Sc2Mg3Hf6Si4N3 (space group R-3m) / ML-DFT (r2SCAN) / lightness (L*) 75
a-SiNaTaOx (Si:Na:Ta = 55:31:14) / ML-r²SCAN with HSE06's shift (remark: a learned potential made the glass; this method failed a lab check) / n(633 nm) 1.58